These calculated values have been blurred a little, so none is exact

wurtzite ZnO, nearest-neighbor pair of tin substituting for zinc and a Sn_Zn substitution by approximate HSE06 (remark: at or just beyond a band edge in HSE06) → energy of the +2/0 transition below the conduction band bottom -0.27 eV
wurtzite GaN in P63mc, C on N's site next to Zn on Ga's site by approximate HSE06 → transition level above valence band (+4/-1) 1.54 eV